Neural-network predictions for possibly hypothetical materials (not calculations).

Fm-3m SnF3(100) deposited on Fd-3m Si(110), lattice match 3 by ML-r2SCAN+rVV10 with HSE06 band edges -> valence band offset ΔE_v (positive if lower in the substrate) -2.39 eV
Al20 B6 Mg2 Mo1 (Pmn2_1), (110) surface by ML-RPBE -> RPBE-calculated carbon adsorption energy ΔE_C* 2.10 eV